| compound | space group | functional | plasma frequency [eV] |
|---|---|---|---|
| Na2In3Sn2B4N4 | P-6m2 | ML-DFT-r2SCAN | 4.13 |
| Sc2Pd3 | Cmce | ML-DFT-r2SCAN | 3.58 |
| Mo6CrRu | P-3m1 | ML-DFT-r2SCAN | 4.56 |
| Sr2Sb7O18 | P-1 | ML-DFT-r2SCAN | 1.43 |